Machine-learning estimates for real and hypothetical materials (not simulated directly)

ML-r²SCAN run on magnesium metastannate (MgSnO3) [No. 148], point defect v_{Sn}^0, Sn-rich finished: defect formation energy = 10.7 eV